These calculated values have been blurred a little, so none is exact

formula; space group; case; functional; remark; result
4H-SiC; P63mc; B in place of one Si atom; approximate HSE06; at or just beyond a band edge in HSE06; transition level above valence band (+1/0) 0 eV
zinc-blende GaAs; -; complex of O substituting for As and O at an As site; approximate HSE06; the host may rearrange around O_As–O_As(0); +2/0 charge-state transition energy above the VBM 0.19 eV